Predictions of a model fitted to DFT for materials that may not exist.

compound  space group  theory  result
BaGaPtBi  R3m  ML-r2SCAN meta-GGA  formation enthalpy with spin-orbit coupling -0.70 eV/atom
LaIrIn₂  Cmcm  ML-r2SCAN meta-GGA  predicted band gap with SOC 0.00 eV
Co2Cu2Ga  P21/m  ML-r2SCAN meta-GGA  interband ε2 at 1.25 eV 27.5
CrPt₂  P6₂22  ML-r2SCAN meta-GGA  Young's modulus (Y) 234 GPa
Zn₆CuNiSnN  C2/m  ML-r2SCAN meta-GGA  universal anisotropy index A^U 1.56
CGdO₂  R3̄m  ML-r2SCAN meta-GGA  E_coh 6.69 eV/atom
S₄H₁₀Cl₂FeAs₂  P2₁/c  ML-r²SCAN+rVV10  minimal lattice thermal conductivity (k_min) 0.665 W/(m K)
Y12ScMg45  R-3m  ML-r2SCAN meta-GGA  resistivity–mean free path product along the worst axis 26.1 ×10⁻¹⁶ Ω m²